These calculated values have been blurred a little, so none is exact

{"compound": "m-HfO2", "system": "nearest-neighbor pair of the Hf vacancy and a Zr_Hf substitution", "method": "approximate HSE06", "remark": "the host may rearrange around Zr_Hf–v_Hf(+1); a lower state of Zr_Hf–v_Hf(+1) may be missing; the host may rearrange around Zr_Hf–v_Hf(0)", "transition level above valence band (+1/0) [eV]": 0.72}
{"compound": "diamond", "system": "S_C-H_i pair", "method": "approximate HSE06", "binding energy in the neutral charge state [eV]": 3.04}
{"compound": "β-Ga2O3", "space_group": "C2/m", "system": "carbon substituting for oxygen next to indium on the gallium site", "method": "approximate HSE06", "remark": "C_O–In_Ga(+4) may not be converged", "(+4/+3) level measured from the valence band maximum [eV]": 1.86}
{"compound": "cubic Sc2O3", "space_group": "Ia-3", "system": "nearest-neighbour configuration of the F_O substitutional defect and the Zr_Sc substitutional defect", "method": "approximate HSE06", "binding energy (positive if they attract) (Fermi level at mid-gap) [eV]": -0.07}
{"compound": "monoclinic ZrO2", "system": "O vacancy paired with the O vacancy", "method": "approximate HSE06", "pair binding energy (v_O(-1) + v_O(-1) → v_O–v_O(-2)) [eV]": 0.61}
{"compound": "4H-SiC", "system": "V_Si-H_i complex", "method": "approximate HSE06", "remark": "v_Si–H_i(+1) can rearrange into a lower defect; v_Si–H_i can rearrange into a lower defect; at or just beyond a band edge in HSE06", "transition level for +1/0 relative to the VBM [eV]": 0.46}
{"compound": "wurtzite GaN", "system": "nearest-neighbour configuration of the H_i defect and substitutional Li on the Ga site", "method": "approximate HSE06", "thermodynamic +1/0 level above the valence band [eV]": -0.05}
{"compound": "diamond cubic Si", "space_group": "Fd-3m", "system": "first-neighbour pair formed by one F atom in an interstitial position and the As-on-Si substitution", "method": "approximate HSE06", "binding energy (positive if they attract) (As_Si(+1) + F_i(-1) → As_Si–F_i(0)) [eV]": 1.03}
{"compound": "Hf0.5Zr0.5O2 in hafnia's polar orthorhombic form, with Hf and Zr in alternate (001) planes", "system": "one N atom in place of a host O atom in the first coordination shell of the O monovacancy", "method": "approximate HSE06", "remark": "N_O–v_O(+5) may not be converged; a level of N_O–v_O may be missing", "ε(+5/+3) above the valence band maximum [eV]": 1.27}
{"compound": "zinc-blende SiGe", "space_group": "F-43m", "system": "boron atom occupying a silicon site next to a vacant germanium site, an ordered alloy", "method": "approximate HSE06", "remark": "B_Si–v_Ge(-1) can rearrange into a lower defect; B_Si(-1) can rearrange into a lower defect; v_Ge(0) can rearrange into a lower defect", "binding energy (positive if they attract) (B_Si(-1) + v_Ge(0) → B_Si–v_Ge(-1)) [eV]": 0.12}
{"compound": "zinc-blende AlAs", "system": "Br(i) in the -1 charge state", "method": "approximate r2SCAN", "long-range migration barrier (in all three dimensions) [eV]": 1.1}
{"compound": "zinc-blende ZnSe", "system": "Se monovacancy directly beside the V_Zn defect", "method": "approximate HSE06", "distance of the 0/-2 level below the conduction band [eV]": 0.16}
{"compound": "InGaZnO4", "space_group": "P2/m", "system": "nearest-neighbour configuration of substitutional W on the In site and the In vacancy, an ordered alloy", "method": "approximate HSE06", "complex binding energy, W_In(+2) + v_In(-3) → W_In–v_In(-1) [eV]": 2.95}
{"compound": "α-Al2O3", "system": "Mg occupying one Al site as a nearest neighbour of Ga occupying one Al site", "method": "approximate HSE06", "remark": "some electrons of Ga_Al–Mg_Al(-3) may be the host's own; some electrons of Ga_Al(-2) may be the host's own", "complex binding energy with E_F at the conduction band's bottom [eV]": -0.61}
{"compound": "zinc-blende GaAs", "system": "substitutional Cu on the Ga site and Si at a site normally held by As on neighbouring sites", "method": "approximate HSE06", "remark": "Cu_Ga–Si_As can rearrange into a lower defect", "thermodynamic -2/-3 level above the valence band [eV]": 1.68}
{"compound": "zinc telluride (ZnTe)", "system": "vanadium diffusing interstitially, net charge 0, unpaired electrons: 3", "method": "approximate r2SCAN", "remark": "The search reached its limit of time before it had tried every likely hop, so a lower path is likelier than usual; In r2SCAN, at the highest saddle, a mostly filled level lies 0.31 eV above the host's conduction edge, so with that method's gap the defect may not hold this charge there; If the spin changes on the way, to 5 unpaired electrons, the barrier in r2SCAN could be as low as 0.73 eV; If the spin changes on the way, to 5 unpaired electrons, the barrier in HSE06 could be as low as 0.82 eV", "ΔEm for 3D migration [eV]": 0.59}
{"compound": "hafnon, HfSiO4", "system": "Y in place of one Hf atom beside Ti substituting for Hf", "method": "approximate HSE06", "ε(-1/-2) referenced to the valence band edge [eV]": 4.3}
{"compound": "bulk 2H-MoS2", "system": "Se on S's site next to interstitial H", "method": "approximate HSE06", "transition level above valence band (0/-1) [eV]": 1.13}
{"compound": "bulk hexagonal BN", "system": "Mg-on-B substitution next to Mg at a site normally held by B", "method": "approximate HSE06", "remark": "Mg_B–Mg_B(+2) can rearrange into a lower defect; the host may rearrange around Mg_B–Mg_B(+2); the host may rearrange around Mg_B–Mg_B(+1); Mg_B–Mg_B can rearrange into a lower defect", "location of ε(+2/+1) above the valence band edge [eV]": -0.38}
{"compound": "Ge", "system": "F_i with charge -1, diamond-cubic", "method": "approximate HSE06", "hopping barrier for long-range diffusion (in all three dimensions) [eV]": 0.45}
{"compound": "α-quartz GeO2", "system": "complex of the O vacancy and a vacant O site", "method": "approximate HSE06", "remark": "v_O–v_O(+4) may not be converged", "binding energy (positive if they attract) (Fermi level at the host's own trapped hole's level) [eV]": -0.34}
{"compound": "beta-Si3N4", "space_group": "P63/m", "system": "Mg on Si's site next to Ti on Si's site", "method": "approximate HSE06", "remark": "some electrons of Mg_Si–Ti_Si(-3) may be the host's own", "pair binding energy for a Fermi level at the conduction band's bottom [eV]": -1.29}
{"compound": "hexagonal La2O3", "space_group": "P-3m1", "system": "substitutional aluminum on the lanthanum sublattice beside aluminum in place of one lanthanum atom", "method": "approximate HSE06", "binding energy for all-neutral constituents [eV]": -0.27}
{"compound": "CaF2", "space_group": "Fm-3m", "system": "arsenic migration by the interstitial mechanism, fluorite-type, charge +3", "method": "approximate r2SCAN", "remark": "3 of the search's elastic bands or relaxations gave no result, which could hide a lower path; r2SCAN's barrier changed by -0.37 eV from the smaller supercell to the larger, so it may not be converged in the cell's size; The lowest form's or the saddle's largest moves, in the smaller cell and then in HSE06, add up to over 0.8 Å, so HSE06's value is less sure", "rate-limiting migration barrier (in all three dimensions) [eV]": 2.53}